Estimated by a model fitted to DFT

| Compound | Symmetry | System | Method | Result |
|---|---|---|---|---|
| HfZrO4 | Pc | nearest-neighbor pair of the Hf vacancy and a Sr_Hf substitution, an ordered alloy | ML-HSE06 | equilibrium binding energy at mid-gap -0.71 eV |
| zinc-blende SiGe | - | interstitial K next to interstitial O, an ordered alloy | surrogate HSE06 | Fermi-level-dependent binding energy at mid-gap 0.35 eV |
| wurtzite ZnO | - | Mg on Zn's site next to interstitial Cl | ML-estimated HSE06 | E_B (neutral) 0.13 eV |
| polar orthorhombic HfO2 | Pca21 | single In atom replacing Hf with one Li atom in an interstitial position as its nearest neighbour | ML-estimated HSE06 | binding energy of the +1 complex 0.23 eV |